Predictions of a model fitted to DFT for possibly hypothetical materials (not simulated directly).

CdAlSbS (R3m), Hᵢ, growth conditions giving the lowest defect formation energy; ML-r2SCAN+rVV10 with HSE06 band edges (remark: further charges may be stable); formation energy with Fermi level at valence band top (charge +1) 1.14 eV
Mg₇Ge₃Pb₂ (Cmmm); ML-r²SCAN; least unscreened plasma energy over polarisations 2.41 eV
V₅NbO₂ (P4̄m2); ML-r²SCAN; largest spin moment within a sphere 0.60 μB
BaVOF4 (Fdd2); ML-r2SCAN+U and HSE06; total infrared intensity 2689 km/mol